# A fitted model's guesses for materials that may not exist (not first-principles results)

| crystal | theory | free energy of segregation to grain boundaries [eV] |
|---|---|---|
| Rh solute in Al at 450 K | ML-r2SCAN | -0.52 |
| La in Ag at 600 K | ML-r2SCAN | -0.93 |
| Ru solute in Pd at 550 K | ML-r2SCAN | -0.17 |
| I solute in Al at 800 K | ML-r2SCAN | -1.76 |
| Be solute in Co at 550 K | ML-r2SCAN | -0.32 |
| Mn solute in Al at 450 K | ML-r2SCAN | -0.10 |
| Mn in Ir at 750 K | ML-r2SCAN | -0.15 |
| Si solute in Co at 650 K | ML-r2SCAN | -0.28 |